Neural-network predictions for possibly hypothetical materials (not simulated directly):

Q: What does ML-r2SCAN+rVV10 give for amorphous Al81Si8Ta7Bi4 oxide (remark: a learned potential made the glass)?
A: The formation energy relative to the pure elements is -3.12 eV per atom.

Q: What does ML-r2SCAN+rVV10 give for amorphous 68.6SnO$_2$-17.1ZnO-8Ga$_2$O$_3$-6.3In$_2$O$_3$ (mol%) (remark: a learned potential made the glass)?
A: The formation energy relative to the pure elements is -1.76 eV per atom.

Q: What does ML-r2SCAN+rVV10 give for amorphous 60.3TiO$_2$-28.2In$_2$O$_3$-11.5GeO$_2$ (mol%) (remark: a learned potential made the glass)?
A: The formation energy relative to the pure elements is -2.58 eV per atom.

Task: estimate the ML-r2SCAN+rVV10 result for amorphous Zn54Sn31Hf9Ga6 oxide (remark: a learned potential made the glass).
Answer: formation energy relative to the pure elements -1.91 eV per atom

Task: estimate the ML-r2SCAN+rVV10 result for amorphous Zr$_{15}$W$_{66}$Se$_{19}$ (remark: a learned potential made the glass).
Answer: formation energy relative to the pure elements 0.07 eV per atom

Task: estimate the ML-r2SCAN+rVV10 result for amorphous Hf$_{0.68}$Al$_{0.21}$P$_{0.11}$O$_{1.698}$N$_{0.168}$ (remark: a learned potential made the glass).
Answer: formation energy relative to the pure elements -3.31 eV per atom

Task: estimate the ML-r2SCAN+rVV10 result for amorphous As16Sb17Se30Te37 (remark: a learned potential made the glass).
Answer: formation energy relative to the pure elements 0.00 eV per atom

Q: What does ML-r2SCAN+rVV10 give for amorphous Si56K24Na12Cu8 oxide (remark: a learned potential made the glass)?
A: The formation energy relative to the pure elements is -2.69 eV per atom.

Task: estimate the ML-r2SCAN+rVV10 result for amorphous Si$_{35}$C$_{40}$H$_{25}$ (density 2.502 g/cm³) (remark: a learned potential made the glass).
Answer: formation energy relative to the pure elements 0.06 eV per atom

Q: What does ML-r2SCAN+rVV10 give for amorphous Al48Pt36Ta16 oxide (remark: a learned potential made the glass)?
A: The formation energy relative to the pure elements is -2.54 eV per atom.

Task: estimate the ML-r2SCAN+rVV10 result for amorphous B$_{76}$H$_5$O$_7$La$_{12}$ (density 2.154 g/cm³) (remark: a learned potential made the glass).
Answer: formation energy relative to the pure elements -0.53 eV per atom

Q: What does ML-DFT-r2SCAN give for amorphous Fe$_{74}$B$_{24}$P$_2$ (remark: a learned potential made the glass)?
A: The formation energy relative to the pure elements is -0.01 eV per atom.

Task: estimate the ML-r2SCAN+rVV10 result for amorphous Si$_{75}$C$_{20}$H$_5$ (density 2.440 g/cm³) (remark: a learned potential made the glass).
Answer: formation energy relative to the pure elements 0.24 eV per atom

Q: What does ML-r2SCAN+rVV10 give for amorphous Si$_{57}$C$_{26}$H$_{17}$ (density 2.604 g/cm³) (remark: a learned potential made the glass)?
A: The formation energy relative to the pure elements is 0.17 eV per atom.

Task: estimate the ML-r2SCAN+rVV10 result for amorphous Zn46In36W18 oxide (remark: a learned potential made the glass).
Answer: formation energy relative to the pure elements -1.83 eV per atom

Q: What does ML-r2SCAN+rVV10 give for amorphous 36.4Al$_2$O$_3$-33.1Ga$_2$O$_3$-30.5SnO$_2$ (mol%) (remark: a learned potential made the glass)?
A: The formation energy relative to the pure elements is -2.43 eV per atom.

Q: What does ML-r2SCAN+rVV10 give for amorphous Hf$_{0.81}$Ba$_{0.14}$Al$_{0.05}$O$_{0.752}$N$_{0.722}$ (remark: a learned potential made the glass)?
A: The formation energy relative to the pure elements is -2.65 eV per atom.

Q: What does ML-r2SCAN+rVV10 give for amorphous 66SiO$_2$-34SnO$_2$ (mol%) (remark: a learned potential made the glass)?
A: The formation energy relative to the pure elements is -2.49 eV per atom.

Task: estimate the ML-r2SCAN+rVV10 result for amorphous Sn74W15Ti11 oxide (remark: a learned potential made the glass).
Answer: formation energy relative to the pure elements -1.97 eV per atom

Task: estimate the ML-r2SCAN+rVV10 result for amorphous As12Ca6Se82 (remark: a learned potential made the glass).
Answer: formation energy relative to the pure elements -0.06 eV per atom

Task: estimate the ML-r2SCAN+rVV10 result for amorphous As$_{19}$Zn$_{11}$Te$_{70}$ (remark: a learned potential made the glass).
Answer: formation energy relative to the pure elements 0.02 eV per atom

Task: estimate the ML-r2SCAN+rVV10 result for amorphous Co$_{53}$H$_{25}$N$_{22}$ (density 1.830 g/cm³) (remark: a learned potential made the glass).
Answer: formation energy relative to the pure elements 0.24 eV per atom

Q: What does ML-r2SCAN+rVV10 give for amorphous Si77N23 at 2.550 g/cm³ (remark: a learned potential made the glass)?
A: The formation energy relative to the pure elements is -0.20 eV per atom.

Q: What does ML-r2SCAN+rVV10 give for amorphous 36.3HfO$_2$-17Al$_2$O$_3$-26.9ZrO$_2$-19.9SiO$_2$ (mol%) (remark: a learned potential made the glass)?
A: The formation energy relative to the pure elements is -3.43 eV per atom.